Rough figures, taken from calculations and perturbed at random

Calculations on Li on Mg's site next to Na on Mg's site in MgO (space group Fm-3m) with approximate HSE06 hybrid DFT yield an E_bind (positive if bound) for Li_Mg× + Na_Mg× → (Li_Mg–Na_Mg)× of 0.47 eV.

Calculations on a complex of the vacancy and the Li interstitial (V_Ge–Li_i) in Ge with approximate HSE06 hybrid DFT (remark: the atom fills the vacancy) yield an E_bind (positive if bound) for V_Ge′′′ + Li_i• → (V_Ge–Li_i)′′ of 1.12 eV.

With approximate HSE06 hybrid DFT, we obtain for a vacancy of O next to a vacancy of Sn in rutile SnO2 (space group P42/mnm) (remark: the host may rearrange around v_O–v_Sn(+1); v_O–v_Sn can rearrange into a lower defect) a (1+/1−) thermodynamic transition level above the valence band edge of 1.8 eV.

With approximate HSE06 hybrid DFT, we obtain for a complex of B replacing Si and P replacing Si (B_Si–P_Si) in β-N4Si3 (remark: some electrons of B_Si–P_Si(-4) may be the host's own; B_Si–P_Si(-4) may not be converged) a (2−/4−) thermodynamic transition level above the valence band edge of 5.18 eV.

With approximate HSE06 hybrid DFT, we obtain for a complex of Ba replacing Hf and N replacing O (Ba_Hf–N_O) in monoclinic HfO2 an E_bind (positive if bound) for Ba_Hf′′ + N_O• → (Ba_Hf–N_O)′ of 2.41 eV.

Calculations on a complex of substitutional Al and the C self-interstitial (Al_C–C_i) in C (space group Fd-3m, #227) with approximate HSE06 hybrid DFT yield an E_bind (positive if bound) for Al_C′ + C_i• → (Al_C–C_i)× of 2.41 eV.

With approximate HSE06 hybrid DFT, we obtain for a complex of P replacing Se and Re replacing W (P_Se–Re_W) in 2H-Se2W (remark: the donor level of Re_W is probably too deep) an E_bind (positive if bound) for P_Se′ + Re_W• → (P_Se–Re_W)× of 1.09 eV.

Calculations on a complex of Cd replacing Ga and Mg replacing Ga (Cd_Ga–Mg_Ga) in GaP with approximate HSE06 hybrid DFT yield an E_bind (positive if bound) for EF at the CBM of -0.64 eV.

Calculations on a complex of Be replacing Ga and O replacing N (Be_Ga–O_N) in GaN with approximate HSE06 hybrid DFT yield an E_bind (positive if bound) for Be_Ga′ + O_N• → (Be_Ga–O_N)× of 0.71 eV.

Calculations on a complex of Al replacing B and antisite B on the N sublattice (Al_B–B_N) in h-BN (space group P63/mmc, #194) with approximate HSE06 hybrid DFT (remark: Al_B–B_N(+4) may not be converged; B_N(+1) may not be converged) yield an E_bind (positive if bound) for Al_B× + B_N• + 3 h⁺ → (Al_B–B_N)•••• of 3.4 eV.

With approximate HSE06 hybrid DFT, we obtain for a complex of Mg replacing Hf and N replacing O (Mg_Hf–N_O) in HfO4Zr (space group Pc, #7) (an ordered alloy) an E_bind (positive if bound) for EF at midgap of -0.51 eV.

Calculations on C on Al's site next to Si on Al's site in α-Al2O3 (space group R-3c) with approximate HSE06 hybrid DFT yield an E_bind (positive if bound) for C_Al× + Si_Al• → (C_Al–Si_Al)• of 1.11 eV.

Calculations on a complex of N replacing O and Ti replacing Zr (N_O–Ti_Zr) in baddeleyite (O2Zr) with approximate HSE06 hybrid DFT (remark: N_O–Ti_Zr(+5) may not be converged) yield a (5+/4+) thermodynamic transition level above the valence band edge of 1.03 eV.

Calculations on a complex of Be replacing Ga and Zn replacing Ga (Be_Ga–Zn_Ga) in CuAu-I ordered As2GaIn (space group P-4m2, #115) (an ordered alloy) with approximate HSE06 hybrid DFT yield an E_bind (positive if bound) for neutral pair from neutral constituents of -0.29 eV.

Calculations on a complex of Zr replacing Si and the Na interstitial (Zr_Si–Na_i) in quartz (O2Si) (space group P3221, #154) with approximate HSE06 hybrid DFT (remark: the host may rearrange around Zr_Si–Na_i(-1); the host may rearrange around Na_i(-1)) yield an E_bind (positive if bound) for Zr_Si× + Na_i′ → (Zr_Si–Na_i)′ of 0.65 eV.

With approximate HSE06 hybrid DFT, we obtain for B_i diffusion in ordered zincblende GeSi (space group F-43m, #216) (q=-1) an energy barrier for three-dimensional migration of 0.78 eV.

With approximate r2SCAN meta-GGA, we obtain for Hf_i diffusion in α-quartz GeO2 (space group P3121, #152) (q=+4) a migration energy barrier along the [0 0 1] direction of 1.01 eV.

Calculations on F on O's site next to Ga on Sn's site in alpha-SnO (space group P4/nmm) with approximate HSE06 hybrid DFT yield a (2+/0) thermodynamic transition level above the valence band edge of 0.19 eV.

With approximate HSE06 hybrid DFT, we obtain for Ca_i diffusion in SeZn (q=+2) an energy barrier for three-dimensional migration of 1.07 eV.

With approximate r2SCAN meta-GGA, we obtain for B_i diffusion in 4H-CSi (space group P63mc, #186) (q=+3) a 2D migration barrier in the (0 0 1) plane of 1.36 eV.

Calculations on Ge on La's site next to Y on La's site in hexagonal La2O3 (space group P-3m1) with approximate HSE06 hybrid DFT (remark: the host may rearrange around Ge_La–Y_La(-3)) yield an E_bind (positive if bound) for Ge_La′′′ + Y_La× → (Ge_La–Y_La)′′′ of -0.21 eV.

Calculations on a complex of Se replacing As and Te replacing As (Se_As–Te_As) in AsGa with approximate HSE06 hybrid DFT (remark: the host may rearrange around Se_As–Te_As(0); at or just beyond a band edge in HSE06) yield a (2+/0) thermodynamic transition level above the valence band edge of 1.7 eV.

With approximate HSE06 hybrid DFT, we obtain for a complex of O replacing P and O replacing P (O_P–O_P) in InP an E_bind (positive if bound) for O_P• + O_P• → (O_P–O_P)•• of -0.16 eV.

With approximate HSE06 hybrid DFT, we obtain for a complex of Al replacing Y and Si replacing Y (Al_Y–Si_Y) in C-type O3Y2 (remark: some electrons of Al_Y–Si_Y(-2) may be the host's own) an E_bind (positive if bound) for Al_Y′ + Si_Y′ → (Al_Y–Si_Y)′′ of 0.25 eV.

With approximate r2SCAN meta-GGA, we obtain for Ta migration by the vacancy mechanism in Mo (space group Im-3m) (bcc, on Mo's site, paired with a vacancy of Mo) an energy barrier for three-dimensional migration of 1.4 eV.

Calculations on a complex of antisite N on the O sublattice and antisite O on the N sublattice (N_O–O_N) in N2OSi2 (space group Cmc21, #36) with approximate HSE06 hybrid DFT yield an E_bind (positive if bound) for N_O× + O_N• → (N_O–O_N)• of 0 eV.

Calculations on a complex of N replacing O and an O monovacancy (N_O–V_O) in O4SiZr (space group I41/amd, #141) with approximate HSE06 hybrid DFT yield an E_bind (positive if bound) for N_O′ + V_O× → (N_O–V_O)′ of 0.52 eV.

With approximate HSE06 hybrid DFT, we obtain for a complex of Ag replacing Zn and Na replacing Zn (Ag_Zn–Na_Zn) in OZn (remark: a level of Na_Zn may be missing) an E_bind (positive if bound) for Ag_Zn• + Na_Zn′ → (Ag_Zn–Na_Zn)× of 0.66 eV.

With approximate HSE06 hybrid DFT, we obtain for a complex of Si replacing Al and Zn replacing Al (Si_Al–Zn_Al) in AlN an E_bind (positive if bound) for EF at midgap of 0.77 eV.

Calculations on a complex of Sn replacing In and W replacing In (Sn_In–W_In) in GaInO4Zn (space group P2/m, #10) (an ordered alloy) with approximate HSE06 hybrid DFT yield an E_bind (positive if bound) for neutral pair from neutral constituents of -0.39 eV.

Calculations on Na_i diffusion in zircon-type HfO4Si (space group I41/amd, #141) (q=+1) with approximate r2SCAN meta-GGA yield a migration energy barrier along the [0 0 1] direction of 0.06 eV.

With approximate HSE06 hybrid DFT, we obtain for Mg on Ti's site next to Mg on Ti's site in rutile TiO2 (space group P42/mnm) (remark: sensitive to the host's soft mode; the host may rearrange around Mg_Ti–Mg_Ti(0)) an E_bind (positive if bound) for neutral pair from neutral constituents of 0.81 eV.